Values estimated by a neural network

Q: What does ML-r2SCAN give for CoCu2Ga7 (space group Cmce)?
A: The wavelength (dip in reflectance) is 584 nm.

Task: estimate the ML-r2SCAN result for Ir7Mo7V49Mn (space group No. 12).
Answer: wavelength (dip in reflectance) 418 nm

Task: estimate the ML-r2SCAN result for Al8ZnCu2 (space group No. 2).
Answer: wavelength (dip in reflectance) 659 nm

Task: estimate the ML-r²SCAN+rVV10 result for In2AuCuSe4 (space group No. 121).
Answer: wavelength (dip in reflectance) 520 nm

Q: What does ML-r2SCAN give for Zn2Pd3Nb (space group No. 123)?
A: The wavelength (dip in reflectance) is 439 nm.

Task: estimate the ML-r2SCAN result for Ga5In2Zn4 (space group No. 10).
Answer: wavelength (dip in reflectance) 555 nm

Q: What does ML-r²SCAN+rVV10 give for Hg2Cu2Ba3Sb4 (space group No. 164)?
A: The wavelength (dip in reflectance) is 441 nm.

Q: What does ML-r2SCAN give for Zr3TaGa3Fe3Ru4 (space group P4/mmm)?
A: The wavelength (dip in reflectance) is 567 nm.

Q: What does ML-r2SCAN give for CuCo5 (space group P-3m1)?
A: The wavelength (dip in reflectance) is 471 nm.

Q: What does ML-r2SCAN give for SnInCu8Y2 (space group No. 115)?
A: The wavelength (dip in reflectance) is 460 nm.

Task: estimate the ML-r2SCAN result for Au2Pt4Ag4In2Y2Ba3 (space group No. 11).
Answer: wavelength (dip in reflectance) 450 nm

Q: What does ML-r2SCAN give for RuZrLi (space group No. 189)?
A: The wavelength (dip in reflectance) is 524 nm.